Formula	Space group	Functional	ε_2 at 2 eV excluding the intraband (Drude) term
orthorhombic Dy₃TlTe₂	Immm, No. 71	ML-r2SCAN meta-GGA	11.1
tetragonal Sc₂Mg₉HfYCa₂	P4/mmm, No. 123	ML-r2SCAN meta-GGA	14.3
monoclinic Au₆Ti₄Hf₅Ba₆N₃	C2/c, No. 15	ML-r2SCAN meta-GGA	14.3
rhombohedral BeCrFe₄SiNi₃	R3, No. 146	ML-r2SCAN meta-GGA	28.6
ZrNi2Cu	R-3m	ML-r2SCAN meta-GGA	24.5
SrPd3Sn	P-6m2	ML-r2SCAN meta-GGA	16.3
tetragonal Zn₃CuPd₅	I4mm, No. 107	ML-r2SCAN meta-GGA	14.7
orthorhombic Pt₅YP₂	Immm, No. 71	ML-r2SCAN meta-GGA	15.3